A fitted model's guesses for possibly hypothetical materials

According to ML-r2SCAN, cubic PbTl$_{2}$Ta$_{2}$Ba$_{3}$O$_{12}$ [Fm$\bar{3}$m] has a V/N of 15.1 Å^3/atom.
According to ML-r2SCAN, orthorhombic Au$_{3}$SiAs$_{4}$ [Pmn2$_{1}$] has a density of states at the Fermi level of 0.284 per eV per atom.
At the ML-r2SCAN+rVV10 and r2SCAN level, ZnC2O4 [C2/c] shows a total infrared absorption intensity of 5124 km/mol.
According to ML-r2SCAN, tetragonal AlNbHf [I4/mmm] has a bare Drude plasma energy of 4.64 eV.
At the ML-r2SCAN level, monoclinic MnTl$_{2}$I$_{4}$ [P2$_{1}$] shows a r2SCAN band gap without spin-orbit coupling of 2.94 eV.
According to ML-r2SCAN, trigonal Fe$_{2}$CrV$_{3}$ [P$\bar{3}$m1] has a vibrational free energy at 50 K of 41.9 meV per atom.
According to ML-r2SCAN with HSE06 band edges, Cr$_{\mathrm{Zn}}$ in orthorhombic Zn$_{2}$RaO$_{3}$ [Immm] (Δμ at the growth limit of lowest defect ΔH$_{f}$) (remark: further charges may be stable) has a formation energy at the VBM for charge state +2 of -3.07 eV.
At the ML-r2SCAN+rVV10 level, tetragonal CdAg$_{2}$SiSe$_{4}$ [I$\bar{4}$2m] shows an A^U of 0.80.